Estimates, from a fitted model

For each compound: ML-estimated thermal conductivity [W m⁻¹ K⁻¹]; ML-estimated formation enthalpy [eV/atom]
LaSr₄B₃O₁₀ [Cm]: 1.5, -3.24
CaNdAlOS₃ [I4/mmm]: 1.7, -2.45
Au₂Se₃ [Fdd2]: 1.2, 0.01
ICl₅: 0.73, -0.32
BaAlInTe₄: 0.75, -0.98
Cu3NbS3.79Se0.21: 3.5, -0.71
Y₂MgFeSO₈: 2.7, -2.84
NdSbSe₂O: 1.5, -1.73
Li₀.₆Si₀.₀₈Sn₁.₉₂As₂: 1.7, -0.25
Br₉H₃In₂: 0.8, -0.74
La₃Al₅O₁₂: 6.8, -3.62
CaAlGa₂AgSe₆: 0.54, -1.01
Mg₂YbAs₂: 3.6, -1.07
NdSe₃: 7.7, -1.38
Zn₄GdB₃O₁₀ [Cm]: 2.7, -2.48
Zr₁.₁₂Ir₀.₉₈Sb₀.₈₉₁Ge₀.₀₀₉: 8, -1.02
Lu₄MgMn: 2.3, -0.11
LaYbS2.94Se0.06 [Cmcm]: 1.2, -2.32
Ca2.958Mn0.003Fe0.099Nd0.582Al1.358Si3O12: 3.2, -3.42
InF: 3.8, -1.80
AsTl: 3.9, 0.00
Nd₂CdSe₄: 1.5, -1.71
Pd₁₂Ga₇Pr₂: 16, -0.76
Sc0.53Yb1.47Si2O7: 3.9, -3.51
BaPO3: 2.6, -3.09
La₂CrSb₃TeO₁₅: 2.4, -2.20
Cd8Sn3Ge: 23, -0.01
W₀.₃Cr₂.₇Ge: 15, -0.13
Cd₀.₉₆Be₀.₀₄Se: 3.9, -0.72
TbSbPd: 2.2, -1.22
CsAuS: 0.79, -0.83
Al₆WSe₁₂: 1.5, -0.87